These calculated values have been blurred a little, so none is exact.

Approximate HSE06 predicts the charge-state transition level (-1/-2) under the CBM for Si on Hf's site next to Ti on Hf's site in HfSiO4 (I41/amd) to be 1.80 eV.
The approximate dielectric-dependent hybrid+SOC prediction for the barrier height for holes going from the first layer to the second layer of the KTaO3/La0.5Bi0.5ScO3 heterojunction grown on PbSn0.5Ti0.5O3(001) is about -1.22 eV.
In the approximate r2SCAN description of IrTa on amorphous ZrO2 (remark: a learned potential made the glass), the work of separation with slabs frozen at the interface geometry is 3.27 J m-2.
The approximate HSE06 prediction for the interfacial segregation energy relative to bulk In0.5Al0.5As of Fe in place of Al, Ga or In at the interface of In0.5Al0.5As on In0.5Ga0.5As(001) (1.44×10¹⁴ per cm²) is about -0.01 eV.
